Within ML-r²SCAN, a Co₄MnTa(100) slab (No. 216) is found to have a work function φ of 4.34 eV.

Within ML-GGA-PBEsol, a Rh₂SrZn₃(21-31) slab (No. 191) is found to have a work function φ of 3.68 eV.

Within ML-GGA-PBEsol, the (221) surface of Tm3Nb4Ga2BC (Pm-3m) is found to have a work function φ of 3.42 eV.

a C₂CeRh(001) slab (No. 78) was studied in ML-r²SCAN, where its work function φ equals 2.69 eV.

Within ML-RPBE, an Ir₄PtTi₅(212) slab (No. 123) is found to have a work function φ of 4.02 eV.

The (001) surface of Ti6C4As (Cmcm) was studied in ML-r²SCAN, where its work function φ equals 3.73 eV.

a BiHgPd₂(001) slab (No. 123) was studied in ML-r²SCAN, where its work function φ equals 4.17 eV.

Within ML-GGA-PBEsol, the (10-11) surface of Nb5Si3 (P63/mcm) is found to have a work function φ of 3.93 eV.

a BiIr₂O₇(010) slab (No. 14) was studied in ML-r²SCAN, where its work function φ equals 6.18 eV.

Within ML-r²SCAN, a NiRu(10-10) slab (No. 194) is found to have a work function φ of 4.91 eV.

The (001) surface of BaVC (P4/nmm) was studied in ML-r²SCAN, where its work function φ equals 2.88 eV.

Within ML-r²SCAN, an AlCa₆Pd₆Pt₂Zn₁₀(001) slab (No. 25) is found to have a work function φ of 3.18 eV.